Rough figures, taken from calculations and perturbed at random

formula; space group; case; functional; remark; result
cubic Y2O3; -; complex of Si substituting for Y and F substituting for O at nearest-neighbour separation; approximate HSE06; -; -1/-2 charge-state transition energy above the VBM 5.47 eV
β-Ga2O3; C2/m; nearest-neighbour pair of the Li_Ga substitutional defect and the S-on-O substitution; approximate HSE06; -; (0/-2) level measured from the valence band maximum 2.58 eV
alpha-Al2O3; R-3c; C_Al-O_i complex; approximate HSE06; -; transition level above valence band (+2/+1) 1.98 eV
monoclinic HfO2; -; nearest-neighbor pair of Ti replacing a Hf atom and Lu in place of one Hf atom; approximate HSE06; -; E(+2/+1) − E_VBM 0.43 eV
2H-MoS2; P63/mmc; C on S's site next to F on S's site; approximate HSE06; -; transition level for -1/-2 relative to the VBM 1.35 eV
m-ZrO2; -; Ti_Zr-V_O pair; approximate HSE06; -; transition level above valence band (0/-1) 4.09 eV
wurtzite GaN; P63mc; Cd on Ga's site; approximate HSE06; -; 0/-1 charge-state transition energy above the VBM 0.65 eV
zircon (ZrSiO4); -; V_O vacancy; approximate HSE06; -; thermodynamic -1/-2 level above the valence band 5.88 eV
wurtzite AlN; -; complex of Si occupying one Al site and Zr on the Al sublattice at nearest-neighbour separation; approximate HSE06; -; thermodynamic charge transition level (+1/0) from the valence band 4.91 eV
InGaZnO4; P2/m; Sn in place of one Ga atom beside substitutional N on the O sublattice, an ordered alloy; approximate HSE06; -; +1/0 thermodynamic level (from VBM) 1.45 eV
diamond; -; hydrogen interstitial beside arsenic replacing a carbon atom; approximate HSE06; -; transition level above valence band (+1/0) 2.92 eV
wurtzite ZnO; P63mc; one Li atom in place of a host Zn atom directly beside one Sn atom in place of a host Zn atom; approximate HSE06; at or just beyond a band edge in HSE06; ε(+1/0) referenced to the valence band edge 2.69 eV
2H-WSe2; -; Ta_W-V_W pair; approximate HSE06; at or just beyond a band edge in HSE06; +1/0 charge-state transition energy above the VBM 0.29 eV
rock-salt MgO; -; Ti substituting for Mg beside an Al_Mg substitution; approximate HSE06; -; thermodynamic charge transition level (+1/0) from the valence band 6.47 eV
wurtzite BeO; -; F_O-F_O pair; approximate HSE06; "F_O–F_O(-3) may not be converged; F_O–F_O(-4) may not be converged; the host may rearrange around F_O–F_O(-4)"; -3/-4 level, VBM-referenced 8.48 eV
4H-SiC; P63mc; Be_Si-P_C complex; approximate HSE06; -; energy of the +1/0 transition above the valence band top -0.01 eV
rutile TiO2; -; 1NN complex of one Al atom in place of a host Ti atom with Mg occupying one Ti site; approximate HSE06; "sensitive to the host's soft mode; the host may rearrange around Al_Ti–Mg_Ti(+1)"; E(+1/0) − E_VBM 0.59 eV
hexagonal La2O3; -; Y replacing a La atom; approximate HSE06; a level of Y_La(-1) may be missing; 0/-1 ionization level above the VBM 4.96 eV
silicon; -; Al_Si-Au_Si pair; approximate HSE06; -; 0/-1 ionization level above the VBM 0.38 eV
HfZrO4; Pc; C_O-Sc_Hf pair, an ordered alloy; approximate HSE06; -; E(-1/-3) − E_VBM 3.44 eV
zinc-blende GaP; -; Mg on Ga's site next to a vacancy of Ga; approximate HSE06; "Mg_Ga–v_Ga(-1) can rearrange into a lower defect; Mg_Ga–v_Ga can rearrange into a lower defect"; location of ε(-1/-2) above the valence band edge 0.34 eV
β-Si3N4; P63/m; 1NN complex of the H interstitial with substitutional O on the N site; approximate HSE06; "the host may rearrange around O_N–H_i(-4); some electrons of O_N–H_i(-4) may be the host's own; O_N–H_i(-4) may not be converged"; -2/-4 ionization level above the VBM 5.02 eV